Output of a DFT surrogate for possibly hypothetical materials (not simulated directly)

At the ML-r²SCAN level, a-HfO$_2$ with a largely disordered AgAl metal gate (remark: a learned potential made the glass) shows a work of separation with slabs frozen at the interface geometry of 2.0 J/m^2.